* KCaSb (P6₃/mmc, #194): ML-r2SCAN+rVV10 and r2SCAN hole polaron stabilization energy 30 meV
* Bi2Si3O9 (P63/m): ML-r2SCAN hole polaron stabilization energy 239 meV
* LaMgInTe3 (Cmcm): ML-r2SCAN hole polaron stabilization energy 28 meV
* Zn₃Se₂Te (Cc, #9): ML-r2SCAN hole polaron stabilization energy 19.8 meV
* strontium metavanadate (P2₁/c, #14): ML-r2SCAN hole polaron stabilization energy 288 meV
* HgGaBS₂Se₂ (Cc, #9): ML-r2SCAN+rVV10 and r2SCAN hole polaron stabilization energy 32 meV
* Ag₂CaGeSe₃S (Cm, #8): ML-r2SCAN hole polaron stabilization energy 25.4 meV
* BaScS2F (P4/mmm): ML-r2SCAN hole polaron stabilization energy 86 meV